{"compound": "orthorhombic Mn15O16", "space_group": "No. 65", "method": "ML-r2SCAN+U and HSE06", "electronic contribution to the dielectric constant": 4.85}
{"compound": "Sc2Ta3Ge4", "space_group": "Pnma", "system": "(011) surface", "method": "ML-r2SCAN", "surface energy [J/m2]": 1.89}